ML estimates for materials that may not exist.

At the ML-r2SCAN+rVV10 with HSE06 band edges level, Bi(0001) bonded to fluorite-type PbF$_2$(110) shows an E$_c$ − E$_F$ at the interface of 2.53 eV.

According to ML-DFT-r2SCAN, Be on SiGe(110) has a γ$_{int}$ of 1.66 J m-2.

At the ML-r2SCAN+rVV10 level, amorphous Ta34Ti30Bi18Te18 oxide (remark: a learned potential made the glass) shows a modulus of elasticity of 76 GPa.

At the ML-r2SCAN+rVV10 level, a (10$\bar{1}$)-oriented TmScTe$_3$ surface [#11] (remark: 4f levels left out) shows an ionisation energy of 5.39 eV.

According to ML-r2SCAN with HSE06 band edges, the VSb$_2$–AlN(10$\bar{1}$0) interface (remark: this method failed a lab check) has an E$_c$ − E$_F$ at the interface of 2.41 eV.

According to ML-DFT-r2SCAN, the a-ZrO$_2$–La$_3$Al interface (remark: a learned potential made the glass) has an unrelaxed interfacial separation energy per unit area of 3.66 J m-2.

At the ML-DFT-r2SCAN level, Mg3Os on amorphous HfO2 (remark: a learned potential made the glass) shows an unrelaxed interfacial separation energy per unit area of 1.98 J m-2.

At the ML-r2SCAN+rVV10 with HSE06 band edges level, Co(0001) bonded to HfO$_2$(101) (tetragonal zirconia type) shows an E$_c$ − E$_F$ at the interface of 2.47 eV.

According to ML-r2SCAN+U, Sr$_2$Ca$_6$CdCO$_{11}$ [#2] (evaluated at temperature T = 300 K) has an isotope-pure lattice thermal conductivity (LTC) of 2.81 W m-1 K-1.

According to ML-DFT-r2SCAN, the (0001) surface of HfSn2N4 [P63/mmc] has an ionisation energy of 6.25 eV.

According to ML-DFT-r2SCAN, a (110)-oriented Sr$_6$Zn$_2$CdSn$_3$S$_{15}$ surface [#36] has a specific surface energy of 0.48 J m-2.

According to ML-DFT-PBEsol, Mn$_2$Cu [#139] has an intrinsic resistivity at 300 K of 23.6 μΩ·cm.